Calculated results with some random noise added

Compound	System	Method	Remark	Result
monoclinic HfO2	La on Hf's site next to Sc on Hf's site	approximate HSE06	the host may rearrange around La_Hf–Sc_Hf(+1); a lower state of La_Hf–Sc_Hf(+1) may be missing; the host may rearrange around La_Hf–Sc_Hf(0)	position of the +1/0 level above the VBM 0.81 eV
α-Al2O3	interstitial H next to interstitial O	approximate HSE06	the host may rearrange around H_i–O_i(-3)	-1/-3 thermodynamic level (from VBM) 6.14 eV
cubic GaAs	Sn on Ga's site next to a vacancy of Ga	approximate HSE06	Sn_Ga–v_Ga can rearrange into a lower defect	transition level above valence band (0/-1) 0.26 eV
Hf0.5Zr0.5O2 in hafnia's polar orthorhombic form, with Hf and Zr in alternate (001) planes	single H interstitial next to a vacant O site	approximate HSE06	-	location of ε(-1/-2) above the valence band edge 5.61 eV
diamond cubic Si	complex of boron replacing a silicon atom and gallium replacing a silicon atom	approximate HSE06	-	thermodynamic -1/-2 level above the valence band 0.11 eV
wurtzite GaN	As on N's site next to Sc on Ga's site	approximate HSE06	-	position of the +2/+1 level above the VBM -0.36 eV